Ac$_3$AuSiSe$_7$ in P6$_3$ | ML-r2SCAN+rVV10 | cohesive energy with SOC: 4.89 eV atom⁻¹
Cs3Ca9SiSn2Se9 in C2 | ML-r2SCAN | elastic modulus: 38.0 GPa
N$_{18}$H$_{15}$FO in Pc | ML-r2SCAN+rVV10 shifted to the HSE06 gap | optical absorption coefficient for vertical transitions at a wavelength of 589 nm: 0.0 per μm
CsNaZrTe$_3$ in C2/c | ML-r2SCAN+rVV10 | cell volume per atom: 38.4 Å^3/atom